Machine-learning estimates for possibly hypothetical materials (not first-principles results):

Within ML-r2SCAN, Te in the Rh matrix (T = 600 K) is found to have a free energy of segregation to grain boundaries of -0.9 eV.
Zr<sub>4</sub>Ni<sub>2</sub>C in C2/m was studied in ML-r2SCAN, where its plasma frequency equals 3.1 eV.
Within ML-r2SCAN, TiFe in contact with diamond(110) is found to have an interface energy of 3.3 J/m².
The (110) face of W<sub>3</sub>Ge<sub>4</sub> in I4/mmm was studied in ML-r2SCAN, where its work function equals 4.4 eV.
a-Al<sub>0.59</sub>Mg<sub>0.37</sub>Ta<sub>0.04</sub>O<sub>1.35</sub> was studied in an ML model of a learned potential, where its density equals 3.2 g/cm³.
Within an ML model of the study of a defect (r²SCAN, against HSE06's band edges, with one trapped carrier's self-interaction removed), a N-on-Se substitution (N<sub>Se</sub>) in Be<sub>4</sub>Se<sub>3</sub>S in Pmn2<sub>1</sub> (remark: further charges may be stable) is found to have a defect's formation energy in mid-gap, under the growth that favours it of 1.0 eV.
a BiGaO<sub>3</sub>/SrSnO<sub>3</sub> heterostructure, strained to BiGa<sub>0.75</sub>In<sub>0.25</sub>O<sub>3</sub> (001) was studied in an ML model of a dielectric-dependent hybrid + SOC (remark: this method failed a lab check), where its hole barrier from the first layer into the second equals 1.6 eV.
the Ni(111)–rock salt-type HfC(110) interface was studied in ML-r²SCAN+rVV10 (remark: this method failed a lab check), where its work of separation equals 4.6 J/m².